Estimated by a model fitted to DFT

Within ML-estimated r2SCAN, Si-site In with an adjacent Si vacancy carrying total charge +3 in SiC (space group P63mc) (4H) is found to have a hopping barrier for long-range diffusion of 5.42 eV.